compound	symmetry	method	remark	result
Cu₄ZnFeGe₂S₈	Amm2	ML-r²SCAN	without LO-TO splitting	top zone-centre optical mode 379 cm⁻¹
La₈NiPt₅	R3̄m	ML-r²SCAN	-	estimated bandgap energy 0.00 eV